# Approximate values from a learned model for possibly hypothetical materials

[ML-r²SCAN with hybrid band edges] Si covered by Al0.8Er0.2O1.5 (remark: a learned potential made the glass; this method failed a lab check; 4f levels left out): electron injection barrier = 1.62 eV
[ML-r²SCAN with hybrid band edges] 4H-SiC covered by Ba0.5Ta0.5O1.5N0.17 (remark: a learned potential made the glass; this method failed a lab check): electron injection barrier = 0.36 eV
[ML-r²SCAN with hybrid band edges] amorphous Sr0.7Si0.3O1.3 on GaN (remark: a learned potential made the glass; this method failed a lab check): electron injection barrier = 1.99 eV
[ML-r²SCAN with hybrid band edges] amorphous Ge0.6Mg0.4O1.6 on GaAs (remark: a learned potential made the glass; this method failed a lab check): electron injection barrier = 0.98 eV